These calculated values have been blurred a little, so none is exact

[approximate HSE06] cubic GaP, vacant P site complexed with a Si-on-Ga substitution (remark: Si_Ga–v_P can rearrange into a lower defect): transition level above valence band (+2/0) = 1.23 eV
[approximate HSE06] InGaZnO4 [P2/m], Si on Ga's site next to a vacancy of In, an ordered alloy (remark: Si_Ga–v_In(+1) can rearrange into a lower defect; the host may rearrange around Si_Ga–v_In(+1); Si_Ga–v_In can rearrange into a lower defect; the host may rearrange around v_In(0)): binding energy (positive if they attract) (Si_Ga(+1) + v_In(0) → Si_Ga–v_In(+1)) = 0.28 eV
[approximate HSE06] bixbyite Y2O3 [Ia-3], vacancy-mediated In diffusion on the Y sublattice, charge state -3: migration barrier (in all three dimensions) = 2.15 eV
[approximate HSE06] 4H-SiC [P63mc], Sc-on-Si substitution complexed with a B-on-Si substitution: binding energy (positive if they attract) (B_Si(-1) + Sc_Si(-1) → B_Si–Sc_Si(-2)) = -0.56 eV